Neural-network predictions for real and hypothetical materials (not first-principles results).

Formula	Symmetry	Functional	Magnitude of the piezoelectric charge constant under hydrostatic pressure [pC/N]
rhombohedral Tl3SbS3	R3m, #160	ML-r²SCAN and HSE06	7.62
rhombohedral In7Te10	R32, #155	ML-r²SCAN+rVV10 and r²SCAN	0.30
monoclinic Mg2VO3(PO4)	Cm, #8	ML-r²SCAN+U and HSE06	9.68
monoclinic Ni2VO3(PO4)	Cm, #8	ML-r²SCAN+U and HSE06	3.98
tetragonal HgB2Te4	I-4, #82	ML-r²SCAN+rVV10 and r²SCAN	0.11
trigonal ZnCaFeF6	P321, #150	ML-r²SCAN+U and HSE06	0.05
monoclinic AgZnGaO3	Cm, #8	ML-r²SCAN+rVV10 and r²SCAN	0.88
tetragonal CdBe3S4	I-42m, #121	ML-DFT-r2SCAN	0.00
monoclinic ordered Mg0.25Zn0.75S	Pm, #6	ML-DFT-r2SCAN	0.27
monoclinic Al4Ga6Hg3Te12	Cm, #8	ML-r²SCAN and PBEsol+U	1.79
tetragonal CdGa2Se4	I-4, #82	ML-r²SCAN and PBEsol+U	0.00
SrCa3Ge2	Pmc21	ML-DFT-r2SCAN	1.62
monoclinic LiZnGaO3	Cm, #8	ML-r²SCAN+rVV10 and r²SCAN	0.59
monoclinic Mg2Sn2As3P	C2, #5	ML-DFT-r2SCAN	0.21
orthorhombic Ag2MgGeS4	Pmn21, #31	ML-DFT-r2SCAN	0.59
orthorhombic Zn2BeSe3	Cmc21, #36	ML-DFT-r2SCAN	0.38